Within ML-r²SCAN, CaAgAs (Ccce) (at 300 K) is found to have an isotopically pure lattice thermal conductivity of 1.4 W m-1 K-1. Within ML-r2SCAN+rVV10, NaGdP2S6 (P2) (at 300 K) is found to have an isotopically pure lattice thermal conductivity of 1.1 W m-1 K-1. AuSn₂Te₃Y (#62) was studied in ML-r2SCAN+rVV10, where its direction-averaged phonon thermal conductivity of the isotopically pure crystal at room temperature from the Boltzmann transport equation with r2SCAN equals 0.6 W m-1 K-1. BaCu₂S₃Sr (#4) (T = 300 K) was studied in ML-r²SCAN, where its isotopically pure lattice thermal conductivity equals 1.0 W m-1 K-1. As₃KS₅ (#12) (T = 300 K) was studied in ML-r²SCAN, where its isotopically pure lattice thermal conductivity equals 0.7 W m-1 K-1. Within ML-r2SCAN+U, AlCaCrO₄ (#74) (T = 300 K) is found to have an isotopically pure lattice thermal conductivity of 11 W m-1 K-1. CaTiO₃ (calcium titanate) (#174) was studied in ML-r²SCAN, where its direction-averaged phonon thermal conductivity of the isotopically pure crystal at room temperature from the Boltzmann transport equation with r2SCAN equals 4 W m-1 K-1. Ag₂BaO₄Zr (#176) (T = 300 K) was studied in ML-r2SCAN+rVV10, where its isotopically pure lattice thermal conductivity equals 1.7 W m-1 K-1.